Hf14Ga3Ni2Bi8As3 [P-1] was studied in ML-r2SCAN meta-GGA, where its bare plasma frequency ω_pl equals 2.05 eV. In2TiSe5 [C2/m, monoclinic] was studied in ML-HSE06 hybrid DFT, where its estimated bandgap energy equals 0.89 eV.